Within ML-DFT-HSE06, the (100) surface plane of Ca₃Mg₇Ge₁₂As₆O₄₈ (space group C2/m) (from the bulk band edges) is found to have a valence band maximum below the vacuum level of 8.1 eV.

Within ML-r2SCAN+rVV10, the (001) surface plane of C₁₂H₆RbN₄O₂S (space group P2₁/m) (from the bulk band edges) is found to have a valence band maximum below the vacuum level of 4.3 eV.

The (001) surface of Ba2Ge (space group Pnma) (from the bulk band edges) was studied in ML-DFT-HSE06, where its valence band maximum below the vacuum level equals 2.0 eV.

Within ML-DFT-r2SCAN, the (100) surface plane of BaMo₃As₄S₈ (space group P1) (from the bulk band edges) is found to have a valence band maximum below the vacuum level of 5.1 eV.